Task: estimate the ML-r2SCAN result for Y2Ag2Te3S [Cm].
Answer: average electron effective mass 0.59 mₑ

Task: estimate the ML-r2SCAN result for CaMg2O6Sc2 [No. 63].
Answer: average electron effective mass 1.08 mₑ

Q: What does ML-r2SCAN give for K2Nb3VO11 [P1]?
A: The average electron effective mass is 2.20 mₑ.

Q: What does ML-r2SCAN give for BaLa2S4 [I-42d]?
A: The average electron effective mass is 0.81 mₑ.

Q: What does ML-r2SCAN give for Mg3O7Zr2 [No. 139]?
A: The average electron effective mass is 0.59 mₑ.

Q: What does ML-r2SCAN+rVV10 give for KCa3AgP2 [Fm-3m]?
A: The average electron effective mass is 0.51 mₑ.

Task: estimate the ML-r2SCAN result for As2Na2Th [No. 164].
Answer: average electron effective mass 0.90 mₑ

Q: What does ML-r2SCAN+rVV10 give for Br6CaCs4 [No. 167]?
A: The average electron effective mass is 0.39 mₑ.